Estimated by a model fitted to DFT

compound & space group & case & method & remark & result \\
\hline
wurtzite ZnO & - & Cd_Zn-Sn_Zn pair & ML-estimated HSE06 & - & stabilization energy of the pair in Cd_Zn(0) + Sn_Zn(+2) → Cd_Zn–Sn_Zn(+2) 0.12 eV \\
α-quartz SiO2 & - & extra K atom between lattice sites immediately neighbouring the V_Si defect & ML-HSE06 & - & defect-pair binding energy for v_Si(-1) + K_i(+1) → v_Si–K_i(0) 3.41 eV \\
3C-SiC & - & S on the C site paired with an extra, interstitial Ni atom & ML-predicted HSE06 & - & stabilization energy of the pair in S_C(+2) + Ni_i(0) + e⁻ → S_C–Ni_i(+1) 0.11 eV \\
wurtzite GaN & - & Ta on Ga's site next to interstitial Li & ML-HSE06 & shallow levels aren't counted & charge transition level (+3/+2) below the conduction band minimum 1.19 eV \\
GeO2 & - & S on interstitial sites in the -2 charge state, rutile & ML-r2SCAN & - & migration enthalpy 0.71 eV \\
A-type La2O3 & - & complex of a selenium atom occupying an oxygen site and a Sn_La substitution & ML-HSE06 & shallow levels aren't counted & E(+7/+5) − E_VBM 0.45 eV \\
monoclinic ZrO2 & - & interstitial As, q = +3 & estimated r2SCAN & - & long-range migration barrier 3.04 eV \\
HfZrO4 & Pc & nearest-neighbor pair of a H_i interstitial and zinc substituting for hafnium, an ordered alloy & surrogate HSE06 & shallow levels aren't counted & transition level for +2/+1 relative to the VBM 0.41 eV \\
Al2O3 & C2/m & interstitially diffusing S [+2], θ-phase & estimated r2SCAN & - & long-range migration barrier 0.71 eV \\
Ge & - & Co interstitial in the +2 charge state, diamond-cubic & ML-r2SCAN & - & migration enthalpy 0.41 eV \\
MgO & - & mobile interstitial Cr, q = 0, rock-salt & ML-predicted HSE06 & - & migration barrier 0.74 eV \\
monoclinic HfO2 & - & substitutional molybdenum on the hafnium sublattice paired with a manganese interstitial & ML-estimated HSE06 & - & binding energy of the pair in charge state +3 -0.03 eV \\
zinc-blende GaAs & - & Sc occupying one Ga site immediately neighbouring the Se-on-As substitution & estimated HSE06 & - & binding energy (positive if they attract) (Fermi level at mid-gap) 0.18 eV \\
β-Ga2O3 & C2/m & complex of carbon on the gallium site and interstitial lithium & estimated HSE06 & - & charge-conserving binding energy for C_Ga(+1) + Li_i(+1) → C_Ga–Li_i(+2) 0.38 eV \\
C & Fd-3m & interstitial zinc diffusion, diamond-cubic, charge +2 & estimated r2SCAN & - & hopping barrier for long-range diffusion 0.88 eV \\
bixbyite In2O3 & - & Mo at a site normally held by In with Nb on the In sublattice as its nearest neighbour & surrogate HSE06 & - & neutral complex dissociation energy -0.54 eV \\